Output of a DFT surrogate for materials that may not exist

CaP2O4 [P21/m] by ML-r²SCAN+U -> mean acoustic wave velocity 3.13 km/s
La3PdGe3 [Imm2] by ML-DFT-r2SCAN -> mean acoustic wave velocity 2.31 km/s
ordered ZnTe0.6Se0.4 [I-4m2] by ML-DFT-r2SCAN -> mean acoustic wave velocity 2.45 km/s
Ca2Mg5ZrZn5Ir2 [Cmmm] by ML-DFT-r2SCAN -> mean acoustic wave velocity 2.72 km/s
Ba2SrAu3 [P4/mmm] by ML-DFT-r2SCAN -> mean acoustic wave velocity 1.52 km/s
CaZr3Ag2BiS7 [Pmn21] by ML-DFT-r2SCAN -> mean acoustic wave velocity 2.55 km/s
RhTi2Pd4 [Cmmm] by ML-DFT-r2SCAN -> mean acoustic wave velocity 2.98 km/s
Ba3Zn4Sn4 [I-43m] by ML-DFT-r2SCAN -> mean acoustic wave velocity 2.37 km/s
NiLa2In5 [Pbam] by ML-DFT-r2SCAN -> mean acoustic wave velocity 2.34 km/s
CoPd4Pt4 [I4/mmm] by ML-DFT-r2SCAN -> mean acoustic wave velocity 2.45 km/s
ZrNi6Ga [P4/mmm] by ML-DFT-r2SCAN -> mean acoustic wave velocity 3.43 km/s
Ti2V2InGe3 [P-3] by ML-DFT-r2SCAN -> mean acoustic wave velocity 3.68 km/s
YCrS3 [Pnma] by ML-DFT-r2SCAN -> mean acoustic wave velocity 3.78 km/s
Pm2P4O9 [P-1] by ML-DFT-r2SCAN -> mean acoustic wave velocity 2.77 km/s
LaPdRh2C [P4/mmm] by ML-DFT-r2SCAN -> mean acoustic wave velocity 2.46 km/s
Sr4AlO6 [R-3c] by ML-DFT-r2SCAN -> mean acoustic wave velocity 3.53 km/s